# Surrogate-model predictions for known or invented materials

compound	space group	theory	result
Y2SnTe4	P4/mmm	ML-r²SCAN+rVV10	longitudinal elastic wave velocity (vl) 3.6 km/s
Hg6K	Pnma	ML-r2SCAN meta-GGA	αs (opaque sample) 46 %
La4As3Se	Cmmm	ML-r2SCAN meta-GGA	net magnetization 0.00 Bohr magnetons per atom
Tm2SnGeRh2	P-62m	ML-r2SCAN meta-GGA	σ_abs/V for a small spherical nanoparticle in water at λ = 700–1350 nm 6.2 μm²/μm³